Output of a DFT surrogate for known or invented materials (not simulated directly)

## PaCo₂Zn (space group #225)
ML-DFT-r2SCAN results
shear modulus: 41.5 GPa

## Sc₃CoC₄/GaN (0001)
ML-r2SCAN with HSE06 band edges results
remark: this method failed a lab check
electron barrier: 0.71 eV

## amorphous Mo50Al28Ti22 oxide
ML-r2SCAN+rVV10 results
remark: a learned potential made the glass
Young's modulus: 65 GPa

## PuMo₃S₂ (space group #51)
ML-DFT-r2SCAN results
bulk modulus: 103 GPa

## Fr₉Nb₃CO₁₄ (space group #161)
ML-DFT-HSE06 results
predicted band gap: 4.47 eV

## Ba₂La₂SnSe₇ (space group #62), (101) surface
ML-r2SCAN+rVV10 results
surface energy: 0.61 J/m²

## Pbcn V₂C (110)/Pnma YF₃ (010)
ML-r2SCAN+rVV10 results
remark: this method failed a lab check
work of separation: 1.06 J/m²

## a-Ti₀.₈Al₀.₂O₁.₉/In₂AsP interface
ML-r2SCAN with hybrid band edges results
remark: a learned potential made the glass; this method failed a lab check
electron barrier: 1.73 eV

## LiGeBO₄ (space group #82), C substitutional on O, growth conditions giving the lowest defect formation energy
ML-r2SCAN with HSE06 band edges results
remark: further charges may be stable
formation energy with Fermi level in mid gap: 4.91 eV

## Ge₄₀Sb₁₇Te₉Se₃₄ glass (at.%)
ML-r2SCAN+D3 results
remark: a learned potential made the glass
formation energy: -0.04 eV/atom

## SbAs₂Se₂ (space group #166)
ML-DFT-PBEsol results
formation energy: -0.09 eV per atom

## MnS (space group #19)
ML-DFT-r2SCAN results
static dielectric constant: 10.2

## Pt (100)/monolayer MoSi₂N₄ contact
ML-r2SCAN+rVV10 with HSE06 band edges results
remark: this method failed a lab check
electron barrier: 1.31 eV

## junction between β-Ga₁.₇₅In₀.₂₅O₃ and β-Al₁.₂₅In₀.₂₅Ga₀.₅O₃, (2̄01) orientation, at the in-plane lattice constant of β-Al₁.₅In₀.₂₅Ga₀.₂₅O₃
an ML model of a dielectric-dependent hybrid + spin-orbit coupling results
remark: this method failed a lab check
electron barrier from the first layer into the second: 0.83 eV

## TeTi₂Zn₃ (space group #191), (0001) surface
ML-DFT-r2SCAN results
surface energy: 0.97 J/m²

## MnInAlF₆ (space group #149)
ML-DFT-HSE06 results
predicted band gap: 4.82 eV

## NiCu7O12 (space group Im-3), Cu and Ni on each other's sites, charge: 0
ML-r2SCAN+U results
energy to exchange two nearby atoms: 0.35 eV

## Sr₂Ta₃AlSnO₁₃ (space group #2)
ML-DFT-r2SCAN results
electronic permittivity: 3.78

## Sc₃Zr₂S₁₀ (space group #2)
ML-r2SCAN+D4 results
bulk modulus: 45.9 GPa

## amorphous Ni69Si31 oxide
ML-r2SCAN+rVV10 results
remark: a learned potential made the glass
formation energy: -2.16 eV/atom

## Ge₂SiAs₃ (space group #12), Cd substitutional on As, growth conditions giving the lowest defect formation energy
ML-r2SCAN+rVV10 with HSE06 band edges results
remark: further charges may be stable
formation energy with Fermi level in mid gap: 1.69 eV

## Ca4Ga16P16SO3 (space group Ima2), (011) surface
ML-r2SCAN+rVV10 results
ionization energy: 5.18 eV

## LaCoInO5 (space group Pnma)
ML-DFT-HSE06 results
predicted band gap: 2.01 eV

## monolayer SnSe on Pt(111)
ML-r2SCAN+rVV10 with HSE06 band edges results
remark: this method failed a lab check
electron barrier: 0.87 eV

## P63/mmc Os(10-11) on C2/m As2Te3(001)
ML-r2SCAN+rVV10 results
remark: this method failed a lab check
work of separation: 2.89 J/m²

## Pnma Ni₂Ge (100)/I4̄2d CuAlSe₂ (110) interface
ML-r2SCAN+rVV10 with HSE06 band edges results
remark: this method failed a lab check
electron barrier: 1.24 eV

## Al₂PBr₃ (space group #122)
ML-DFT-HSE06 results
electronic permittivity: 3.97

## (SiO₂)₀.₉₀₇(La₂O₃)₀.₀₄₉(B₂O₃)₀.₀₄₄ glass
ML-r2SCAN+rVV10 results
remark: a learned potential made the glass
Young's modulus: 60 GPa

## Ti2ZrSb3 (space group P2/m)
ML-r2SCAN+rVV10 results
formation energy: -0.65 eV per atom

## Ni₂CO₄ (space group #227), (100) surface
ML-RPBE results
adsorption energy of H by RPBE: 0.09 eV

## CsAgS (space group #129), diffusion of interstitial Ag, ion charge: 2, path: the easiest
ML-r2SCAN+rVV10 on a learned potential's paths results
migration barrier: 0.12 eV

## YVI₅ (space group #2)
ML-DFT-HSE06 results
electronic permittivity: 4.13